# A fitted model's guesses for possibly hypothetical materials (not simulated directly)

[ML-HSE06] Bi2Te7Cl8 (P-1): estimated electronic band gap = 1.43 eV
[ML-DD-r2SCANH with spin-orbit coupling] NaZnF3 (R-3c): estimated electronic band gap = 9.83 eV